# Neural-network predictions (not first-principles results)

formula & space group & functional & remark & maximum zone-center phonon frequency (no LO-TO splitting) [cm⁻¹] \\
\hline
Zr9W4Fe & P63/mmc & ML-r2SCAN & without LO-TO splitting & 240 \\
Au3Hf4K3O12Sr2 & C2/m, No. 12 & ML-r2SCAN & without LO-TO splitting & 787 \\
AsCu2O4 & P-1, No. 2 & ML-PBEsol+U & without LO-TO splitting & 831 \\
Ca2MnO6W & P21/c, No. 14 & ML-r2SCAN+U & without LO-TO splitting & 803 \\
AlBrMg2N2 & C2/c, No. 15 & ML-r2SCAN & without LO-TO splitting & 797 \\
I9Re2W & P21/m, No. 11 & ML-r2SCAN+rVV10 & without LO-TO splitting & 228 \\
BaSr3Ca2PaBr10F6 & I4/mmm & ML-r2SCAN & without LO-TO splitting & 372 \\
thallium aluminum molybdate (TlAlMo2O8) & P-3m1, No. 164 & ML-r2SCAN & without LO-TO splitting & 1022 \\
Ta3Cd3Co2O14 & Ama2 & ML-r2SCAN+U & without LO-TO splitting & 854 \\
Ba3Ag3Au2 & P-62m & ML-r2SCAN & without LO-TO splitting & 133 \\
As6Ca3Cs4In2Na2 & C2/c, No. 15 & ML-r2SCAN+rVV10 & without LO-TO splitting & 249 \\
Ca3O(CO4) & Pnma & ML-r2SCAN & without LO-TO splitting & 1622 \\
Ag9Co3Y2 & Cmcm, No. 63 & ML-r2SCAN & without LO-TO splitting & 233 \\
ClGaO10Sb2Y4 & P21, No. 4 & ML-r2SCAN & without LO-TO splitting & 744 \\
As3N3Sn8 & Cmm2, No. 35 & ML-r2SCAN & without LO-TO splitting & 604 \\
CuMnTeS & R3m & ML-r2SCAN+rVV10 & without LO-TO splitting & 314 \\